Estimates, from a fitted model

For each compound: ML-estimated lattice constant c [Å]; ML-estimated melting point [kelvins]; ML-estimated coefficient of thermal conductivity [W/(m K)]
V2P0.6As0.4C [P6_3/mmc], 12.01, 2300, 28
NdNb6Si5 [R-3m], 9.29, 2300, 17
Y1.9Ce0.1Be2SiO7 [P-421m], 4.482, 2000, 5.4
BaZrY2O6 [R3c], 13.02, 2700, 2.6
Cd41N8 [R-3], 12.13, 640, 6.7
VHg [P4/mmm], 4.851, 1400, 28
LaCoP [I4_1md], 11.50, 1700, 5.5
Er2MgSi2 [P4/mbm], 3.905, 1900, 17
AgYS2 [R-3m], 12.82, 1500, 1.4
Nb2PbC [P63/mmc], 13.87, 2000, 25
BaFCl0.55Br0.45 [P4/nmm], 8.22, 1200, 1.5
Zr0.0473Sc0.8987Al8Fe3.934 [I4/mmm], 5.23, 1600, 17
IrSbTe [P4/nmm], 7.63, 1800, 8
VZnPd [P6_3/mmc], 5.95, 1400, 21
Eu2Ga3Co [P6_3/mmc], 7.42, 1200, 4.5
YCr0.1Ni4.9 [P6/mmm], 3.979, 1800, 34